Machine-learning estimates, not calculations

[surrogate r2SCAN+rVV10] I4/mcm Fe2B(211) on Pm-3m SrHg(111): work of separation = 1.88 J/m2
[surrogate r2SCAN+rVV10] WC-type MoP(101̄1)/rhombohedral CaCO₃(0001) interface (remark: this method failed a lab check: work of separation): work of separation = 0.86 J/m2
[surrogate r2SCAN+rVV10] B2 ErMg(111)/trigonal BaMg₂Sb₂(0001) interface (remark: this method failed a lab check: work of separation): work of separation = 1.51 J/m2
[surrogate r2SCAN+rVV10] fcc Pd(110)/monoclinic Ta₂Te₃(201̄) interface: work of separation = 1.64 J/m2
[surrogate r2SCAN+rVV10] trigonal La₂O₃(0001)/tetragonal K₂PdCl₄(100) interface: work of separation = 0.36 J/m2
[surrogate r2SCAN+rVV10] CsCl-type NdCd(111)/trigonal MgI₂(0001) interface (remark: this method failed a lab check: work of separation): work of separation = 0.43 J/m2
[surrogate r2SCAN+rVV10] tetragonal Mo₂B(001)/cubic ZrOS(100) interface (remark: this method failed a lab check: work of separation): work of separation = 3.13 J/m2
[surrogate r2SCAN+rVV10] hexagonal HfB₂(101̄1)/tetragonal TiH₂(101) interface: work of separation = 2.73 J/m2
[surrogate r2SCAN+rVV10] orthorhombic AuSn₄(010)/cubic HfRu(100) interface: work of separation = 3.75 J/m2
[surrogate r2SCAN+rVV10] orthorhombic LaRh(001)/cubic RuAl(111) interface: work of separation = 3.69 J/m2
[surrogate r2SCAN+rVV10] orthorhombic Ta₅B₆(010)/cubic Y₂Ti₂O₇(100) interface (remark: this method failed a lab check: work of separation): work of separation = 1.38 J/m2
[surrogate r2SCAN+rVV10] cubic Ag₃PO₄(100)/orthorhombic SrHfO₃(010) interface: work of separation = 1.78 J/m2
[surrogate r2SCAN+rVV10] trigonal CaMg₂N₂(0001)/pyrite-type RuTe₂(111) interface: work of separation = 0.95 J/m2
[surrogate r2SCAN+rVV10] P-31m Ta2N(11-2-1) on P42/mnm CrO2(100): work of separation = 3.49 J/m2
[surrogate r2SCAN+rVV10] CsCl-type NdHg(111)/cubic CoAl(100) interface: work of separation = 3.66 J/m2
[surrogate r2SCAN+rVV10] P63/mmc Tm(10-10) on Fd-3m YIr2(100): work of separation = 4.1 J/m2
[surrogate r2SCAN+rVV10] I4/mcm V5Si3(110) on P3221 SiO2(01-11) (remark: this method failed a lab check: work of separation): work of separation = 2.39 J/m2
[surrogate r2SCAN+rVV10] R-3m B13C2(0001) on P63/mmc GaSe(0001) (remark: this method failed a lab check: work of separation): work of separation = 0.77 J/m2
[surrogate r2SCAN+rVV10] hexagonal Mo₂GaC(101̄2)/cubic ScSb(100) interface: work of separation = 1.76 J/m2
[surrogate r2SCAN+rVV10] cubic Fe(111)/hexagonal CaAgP(0001) interface (remark: this method failed a lab check: work of separation): work of separation = 1.65 J/m2
[surrogate r2SCAN+rVV10] CoAl(110) on KCl(001) (rock salt structure) (remark: this method failed a lab check: a work of adhesion's change between two substrates): work of separation = 0.35 J/m2
[surrogate r2SCAN+rVV10] Im-3m Ta(100) on R-3m MgCN2(01-12) (remark: this method failed a lab check: work of separation): work of separation = 1.7 J/m2
[surrogate r2SCAN+rVV10] I4/mmm VNi3(101) on Pnnm CaCl2(110) (remark: this method failed a lab check: work of separation): work of separation = 0.84 J/m2
[surrogate r2SCAN+rVV10] P213 PdGa(110) on Cmc21 Sr2Nb2O7(010) (remark: this method failed a lab check: work of separation): work of separation = 0.89 J/m2
[surrogate r2SCAN+rVV10] C2/m CuAl(001) on Fm-3m SrF2(111) (remark: this method failed a lab check: work of separation): work of separation = 0.6 J/m2
[surrogate r2SCAN+rVV10] P63/mmc ScTe(10-10) on F-43m GaAs(111)B (remark: this method failed a lab check: work of separation): work of separation = 0.78 J/m2
[surrogate r2SCAN+rVV10] rutile IrO₂(100)/CdSb-type ZnAs(010) interface (remark: this method failed a lab check: work of separation): work of separation = 2.27 J/m2
[surrogate r2SCAN+rVV10] V(110) on top of Si-terminated W5Si3-type W₅Si₃(110) (remark: this method has passed no lab check, and failed one on pairs that react): work of separation = 4.77 J/m2
[surrogate r2SCAN+rVV10] tetragonal Hf₂Si(001)/tetragonal AuI(001) interface (remark: this method failed a lab check: work of separation): work of separation = 2.22 J/m2
[surrogate r2SCAN+rVV10] tetragonal Nb₃Si₂(111)/cubic TbHg(100) interface: work of separation = 3.08 J/m2
[surrogate r2SCAN+rVV10] tetragonal TaTe₄(100)/scheelite-type HfGeO₄(112) interface (remark: this method failed a lab check: work of separation): work of separation = 0.48 J/m2
[surrogate r2SCAN+rVV10] hexagonal Mo₂GaC(0001)/fluorite CaF₂(110) interface (remark: this method failed a lab check: work of separation): work of separation = 0.94 J/m2